{"compound": "monolayer PdSe2 on NiSi2(111)", "method": "ML-r2SCAN+rVV10 with HSE06 band edges", "remark": "this method failed a lab check", "φ_Bn [eV]": 1.0}
{"compound": "Re(10-10) contact to monolayer WSi2N4", "method": "ML-r2SCAN+rVV10 with HSE06 band edges", "remark": "this method failed a lab check", "φ_Bn [eV]": 0.8}
{"compound": "TiSe2 contact to monolayer ZrSe2", "method": "ML-r2SCAN+rVV10 with HSE06 band edges", "remark": "this method failed a lab check", "φ_Bn [eV]": 0.5}
{"compound": "TiC(100) contact to monolayer α-In2Se3 (tetrahedral In down)", "method": "ML-r2SCAN+rVV10 with HSE06 band edges", "remark": "this method failed a lab check", "φ_Bn [eV]": 0.6}
{"compound": "VS2 contact to monolayer WS2", "method": "ML-r2SCAN+rVV10 with HSE06 band edges", "remark": "this method failed a lab check", "φ_Bn [eV]": 1.7}
{"compound": "monolayer PtS2 on Mg(10-10)", "method": "ML-r2SCAN+rVV10 with HSE06 band edges", "remark": "this method failed a lab check", "φ_Bn [eV]": 1.1}
{"compound": "Ti2CCl2 contact to monolayer h-BN", "method": "ML-r2SCAN+rVV10 with HSE06 band edges", "remark": "this method failed a lab check", "φ_Bn [eV]": 3.7}
{"compound": "Mg(10-10) contact to monolayer HfSe2", "method": "ML-r2SCAN+rVV10 with HSE06 band edges", "remark": "this method failed a lab check", "φ_Bn [eV]": 0.2}
{"compound": "TiSe2 contact to monolayer BiOCl", "method": "ML-r2SCAN+rVV10 with HSE06 band edges", "remark": "this method failed a lab check", "φ_Bn [eV]": 0.8}
{"compound": "CoSi2(111) contact to monolayer PtSe2", "method": "ML-r2SCAN+rVV10 with HSE06 band edges", "remark": "this method failed a lab check", "φ_Bn [eV]": 0.9}
{"compound": "ZrN(100) contact to monolayer GaS", "method": "ML-r2SCAN+rVV10 with HSE06 band edges", "remark": "this method failed a lab check", "φ_Bn [eV]": 0.4}
{"compound": "Pt(111) contact to monolayer MoTe2", "method": "ML-r2SCAN+rVV10 with HSE06 band edges", "remark": "this method failed a lab check", "φ_Bn [eV]": 0.9}
{"compound": "TiSe2 contact to monolayer GaSe", "method": "ML-r2SCAN+rVV10 with HSE06 band edges", "remark": "this method failed a lab check", "φ_Bn [eV]": 2.0}
{"compound": "monolayer BiOI on TaSe2", "method": "ML-r2SCAN+rVV10 with HSE06 band edges", "remark": "this method failed a lab check", "φ_Bn [eV]": 0.8}
{"compound": "Ag(111) contact to monolayer BiOI", "method": "ML-r2SCAN+rVV10 with HSE06 band edges", "remark": "this method failed a lab check", "φ_Bn [eV]": -0.6}